ML-r²SCAN gives BaLa3Mg2Be6Sb16 in P3m1 a quasi-static Q$_{LSPR}$ (−ε$_1$/ε$_2$) at 633 nm of 0.0.
ML-r²SCAN predicts that PrCd3B2 in P6/mmm has an E$_{form}$ (SOC) of -0.1 eV per atom.